Estimated by a model fitted to DFT

Formula & Space group & Case & Functional & Remark & Charge transition level (+1/-1) below the conduction band minimum [eV] \\
\hline
monoclinic HfO2 & P21/c & As-on-Hf substitution adjacent to Ca substituting for Hf & ML-estimated HSE06 & shallow levels aren't counted & 4.53 \\